Rough figures, taken from calculations and perturbed at random

crystal & case & functional & remark & result \\
\hline
C54 TiSi$_{2}$ & V$_{\mathrm{Ti}}$-mediated Co$_{\mathrm{Ti}}$ diffusion & approximate r2SCAN meta-GGA & The search reached its limit of time before it had tried every likely hop, so a lower path is likelier than usual & migration barrier along [1 $\bar{1}$ 0] 3.98 eV \\
zinc-blende InP & V$_{\mathrm{In}}$-mediated Si$_{\mathrm{In}}$ diffusion, 2- charge state & approximate r2SCAN meta-GGA & - & 3D migration barrier 2.84 eV \\
zinc-blende GaAs & interstitial B (B$_{\mathrm{i}}$) diffusion, 1+ charge state & approximate HSE06 hybrid DFT & - & 3D migration barrier 0.85 eV \\
zircon-type HfSiO$_{4}$ & interstitial B (B$_{\mathrm{i}}$) diffusion, 1- charge state & approximate HSE06 hybrid DFT & - & migration barrier along [0 1 0] 1.2 eV \\
fluorite-type CaF$_{2}$ & interstitial Be (Be$_{\mathrm{i}}$) diffusion, 2+ charge state & approximate r2SCAN meta-GGA & - & 3D migration barrier 1.63 eV \\
garnet Al$_{5}$Y$_{3}$O$_{12}$ & interstitial Sb (Sb$_{\mathrm{i}}$) diffusion, 5+ charge state & approximate r2SCAN meta-GGA & In r2SCAN a form with the displaced host atom further from the guest, or the host further rearranged, lies up to 0.6 eV below the lowest compact form & 3D migration barrier 2.68 eV \\